Compound, Symmetry, Method, Estimated direct band gap with SOC [eV]
K3NbTe4, R-3c, ML-r2SCAN+rVV10, 0.99
monoclinic MnHI, C2, ML-r2SCAN+rVV10, 2.58
monoclinic Li2Tl3Br5, C2/m, ML-HSE, 3.31
tetragonal V5SbO15, P4/n, ML-GW (G₀W₀@r2SCAN), 2.70
orthorhombic K4UO2(CO3)3, Pnma, ML-HSE, 4.11
orthorhombic Tl2TeBr4, C222, ML-r2SCAN+rVV10, 1.71
trigonal Sr2EuAs2, P-3m1, ML-r2SCAN+rVV10, 0.25
monoclinic C14H14Cu2Cl2N4, C2/c, ML-r2SCAN+rVV10, 1.15